RbScO2 (Pna21), (210) surface
functional: ML-r²SCAN
IP: 3.74 eV

K(110)/Sr-ended SrHfO$_3$(010)
functional: ML-r2SCAN+rVV10
remark: this method failed a lab check
ideal work of separation: 0.41 J/m^2

amorphous B33N36H16Si15 at 1.845 g/cm³
functional: ML-r2SCAN+rVV10
remark: a learned potential made the glass
formation energy: -0.67 eV/atom

Be7SnN6 (Ibam)
functional: ML-r²SCAN
B$_0$: 196 GPa

cubic CsBr(110)/monoclinic Al$_2$O$_3$(100) interface
functional: ML-r2SCAN+rVV10 with HSE06 band edges
valence band offset (CsBr relative to Al$_2$O$_3$): 1.14 eV

HfW2 on Si(111), with segregated N
functional: ML-r2SCAN with HSE06 band edges
remark: this method failed a lab check
E$_c$ − E$_F$ at the interface: 0.40 eV

tetragonal In(101)/hexagonal LiO(0001) junction
functional: ML-r2SCAN+rVV10
remark: this method failed a lab check
ideal work of separation: 2.00 J/m^2

Zr2ScB6 (P6/mmm)
functional: ML-r²SCAN
unscreened plasma frequency: 5.13 eV